Machine-learning estimates, not calculations

Calculations on the C2/m Ni3Sn4(20-1)/P2_1/m Ta2Se3(10-1) interface with ML-predicted r²SCAN+rVV10 yield a work of separation of 0.69 J/m².
With ML-predicted r²SCAN+rVV10, we obtain for Pnma Ni2Si(100) on Pnma YF3(101) (remark: this method failed a lab check: work of separation) a work of separation of 0.61 J/m².
With ML-predicted r²SCAN+rVV10, we obtain for the I4_1/amd MoB(001)/P4_2/mnm MgF2(100) interface (remark: this method failed a lab check: work of separation) a work of separation of 0.81 J/m².
Calculations on the Pnma Pt2Ge3(100)/Fm-3m Rb2Te(110) interface with ML-predicted r²SCAN+rVV10 (remark: this method failed a lab check: work of separation) yield a work of separation of 0.95 J/m².